Estimated by a model fitted to DFT

| compound | method | remark | work per unit area to separate the interface into two free surfaces [J m-2] |
|---|---|---|---|
| Ir(111) [Fm-3m]/Sr2Ge(010) [Pnma] stack | ML-estimated r2SCAN+rVV10 | this method failed a lab check: work of separation | 3.1 |
| P63/mmc PtSn(10-10) on P4/nmm ZrS(001) | ML-estimated r2SCAN+rVV10 | - | 0.75 |
| Nb2AlC(0001) [P63/mmc]/PdCu3(100) [Pm-3m] stack | ML-estimated r2SCAN+rVV10 | - | 4.75 |
| VIr3(100) [Pm-3m]/Cu2ZnSnS4(100) [I-4] stack | ML-estimated r2SCAN+rVV10 | this method failed a lab check: work of separation | 3.23 |